ZnSr on amorphous HfO2 by ML-r2SCAN meta-GGA (remark: a learned potential made the glass) => unrelaxed work of separation 2.31 J m-2
Hg2NbO5 in P-1, no. 2 by ML-r2SCAN+rVV10 => hole effective mass m_h* 2.63 m_e
Li2CoGeS4 in Pc, no. 7 by ML-rev-vdW-DF2 => predicted band gap 0.96 eV
Rh2MnIn in P4/mmm, no. 123 by ML-r2SCAN meta-GGA => formation energy per atom -0.50 eV per atom
amorphous Al60Sc21Si14Hf5 oxynitride with 33% N by ML-r2SCAN+rVV10 (remark: a learned potential made the glass) => dens. 3.64 g/cm^3
Lu3RhPbO7 in R-3 by ML-r2SCAN+rVV10 => CBM effective mass 2.27 m_e
Sc2TeSe2 in C2/m, no. 12 by ML-HSE06 hybrid DFT => predicted band gap 0.95 eV
ZnGa4As4S in R3m, no. 160, substitutional germanium impurity at the gallium site by ML-HSE06 hybrid DFT (remark: further charges may be stable) => transition level ε(0/+) measured from the VBM 1.44 eV
non-crystalline 34Ga2O3·61.1ZnO·4.9In2O3 by ML-r2SCAN+rVV10 (remark: a learned potential made the glass) => formation energy per atom -1.81 eV per atom
amorphous SiO2/HfO2 with a mixed-oxide dipole layer (75% Te, 25% Mo) by ML-r2SCAN meta-GGA (remark: a learned potential made the glass; this method failed a lab check; the HfO2 is largely crystalline) => threshold voltage shift ΔV_th -0.792 V
GaNiPd35Pt17 in R3m, no. 160 by ML-r2SCAN meta-GGA => predicted band gap 0.00 eV
InGaP (In content 93.75%)/GaPSb (Sb content 50%) interface on a (001) GaAs substrate by ML-HSE06+SOC (remark: this method failed a lab check) => ΔE_c (second layer relative to the first layer) 0.49 eV
(100) YCo4Zn surface in F-43m, no. 216 by ML-r2SCAN meta-GGA => E_vac − E_F 3.92 eV
(001) InGa12SbSe10 surface in Pmmn, no. 59 by ML-r2SCAN meta-GGA => surface energy γ 0.12 J m-2
Ca2ScO3 in Immm, (100) surface by ML-r2SCAN meta-GGA => surface energy γ 0.78 J m-2
amorphous Si42Ta41Al17 oxide by ML-r2SCAN meta-GGA (remark: a learned potential made the glass) => formation energy per atom -2.95 eV per atom